Approximate values: calculated results with some random noise added.

Q: What is the approximate PBE0 acceptor ionization energy (0/−) for Ga on Mg's site next to Sc on Mg's site in MgO (Fm-3m)? A: about 7.18 eV.
The approximate hybrid DFT (HSE06) data give the trap level E$_{t}$ − E$_{v}$ (4+/3+) for C$_{\mathrm{O}}$-Zr$_{\mathrm{Si}}$ in α-quartz SiO$_{2}$ (P3$_{2}$21, No. 154) (remark: C_O–Zr_Si(+4) has rearranged away from the named sites; C_O–Zr_Si(+4) may not be converged; C_O–Zr_Si(+3) has rearranged away from the named sites; C_O–Zr_Si(+3) may not be converged; the host may rearrange around C_O–Zr_Si(+4); a lower state of C_O–Zr_Si(+4) may be missing) as 0.7 eV.
For Be$_{\mathrm{Ga}}$-Sn$_{\mathrm{Ga}}$ in monoclinic Ga$_{2}$O$_{3}$, the trap level E$_{t}$ − E$_{v}$ (+/0) expected from approximate PBE0 is 0.74 eV.
Next is V$_{\mathrm{Ge}}$ in Ge (remark: at or just beyond a band edge in HSE06), where approximate hybrid DFT (HSE06) puts the trap level E$_{t}$ − E$_{v}$ (+/0) at -0.12 eV.
Going by approximate hybrid DFT (HSE06), the trap level E$_{t}$ − E$_{v}$ (−/3−) for W on Hf's site in HfO2 (Pca21) should be 5.5 eV.
As for As$_{\mathrm{C}}$-C$_{\mathrm{i}}$ in diamond (C), the trap level E$_{t}$ − E$_{v}$ (+/0) with approximate DFT (r2SCAN) comes out at about 1.31 eV.
Evaluating the trap level E$_{t}$ − E$_{v}$ (5+/+) for C on O's site next to La on Hf's site in HfO2 (Pca21) (remark: the host may rearrange around C_O–La_Hf(+5); C_O–La_Hf(+5) may not be converged) with approximate hybrid DFT (HSE06) gives about 2.89 eV.
Approximate DFT (r2SCAN) | Ca$_{\mathrm{Al}}$-Ca$_{\mathrm{Al}}$ in alpha-Al$_{2}$O$_{3}$ | trap level E$_{t}$ − E$_{v}$ (−/2−) | about 1.66 eV
For the trap level E$_{t}$ − E$_{v}$ (4+/2+) of C$_{\mathrm{N}}$-Si$_{\mathrm{N}}$ in beta-Si$_{3}$N$_{4}$ (remark: the host may rearrange around C_N–Si_N(+4); C_N–Si_N(+4) may not be converged; the host may rearrange around C_N–Si_N(+2)), approximate DFT (r2SCAN) yields about -1.23 eV.
Method: approximate hybrid DFT (HSE06); property: trap level E$_{t}$ − E$_{v}$ (−/2−); structure: Au$_{\mathrm{Si}}$-H$_{\mathrm{i}}$ in Si; value: about 0.67 eV.
In the case of Al$_{\mathrm{Si}}$-Sc$_{\mathrm{Si}}$ in 4H-SiC (P6$_{3}$mc, No. 186), the trap level E$_{t}$ − E$_{v}$ (−/2−) from approximate hybrid DFT (HSE06) is 1.37 eV.
The approximate DFT (r2SCAN) prediction for the trap level E$_{t}$ − E$_{v}$ (2−/3−) of V$_{\mathrm{C}}$-V$_{\mathrm{Si}}$ in 4H-SiC is about 3.25 eV.
As for Al$_{\mathrm{La}}$-Hf$_{\mathrm{La}}$ in hexagonal La$_{2}$O$_{3}$, the trap level E$_{t}$ − E$_{v}$ (+/−) with approximate hybrid DFT (HSE06) comes out at about 5.07 eV.
Question: For Be$_{\mathrm{Al}}$ in alpha-Al$_{2}$O$_{3}$ (R$\bar{3}$c, No. 167), what is the acceptor ionization energy (0/−) in approximate DFT (r2SCAN)? Answer: 0.24 eV.
For the trap level E$_{t}$ − E$_{v}$ (+/2−) for C$_{\mathrm{O}}$-Si$_{\mathrm{Hf}}$ in ordered Hf$_{0.5}$Zr$_{0.5}$O$_{2}$ (Pc, No. 7, long-range-ordered alloy), the approximate hybrid DFT (HSE06) value is 3.46 eV.
Next is V$_{\mathrm{Ga}}$-H$_{\mathrm{i}}$ in GaSb, where approximate hybrid DFT (HSE06) puts the trap level E$_{t}$ − E$_{v}$ (−/2−) at 0.36 eV.
The trap level E$_{t}$ − E$_{v}$ (+/0) for Mg on Hf's site in monoclinic HfO2 (P21/c) (remark: the host may rearrange around Mg_Hf(+1)), according to approximate hybrid DFT (HSE06), is about 0.6 eV.
As for Al$_{\mathrm{Hf}}$-Ta$_{\mathrm{Hf}}$ in baddeleyite-type HfO$_{2}$, the trap level E$_{t}$ − E$_{v}$ (+/0) with approximate hybrid DFT (HSE06) comes out at 0.96 eV.
